Al0.75Ga0.25As/GaAs0.3125P0.6875 on GaAs(110) by ML-HSE06 + spin-orbit coupling (remark: this method failed a lab check) => conduction-band edge of the second layer above that of the first layer 0.0 eV